Machine-learning estimates for materials that may not exist (not simulated directly)

Sr3P4(100) with a Ta3Al2C(110) overlayer, lattice match 3 / ML-r2SCAN+rVV10 with HSE06 band edges (remark: this method failed a lab check) / electron injection barrier 0.55 eV
CuSm2O4 [Pnma, no. 62] / ML-r2SCANh (remark: without LO-TO splitting) / ω_max(Γ) 667 cm-1
RaRuCl6 [C2/c, no. 15] / ML-r2SCAN and r2SCAN+rVV10 / optical dielectric constant 4.16
HfSiO4 with a crystalline V3W metal gate / ML-r2SCAN (remark: a learned potential made the glass) / work of separation W_sep without relaxation 2.64 J/m²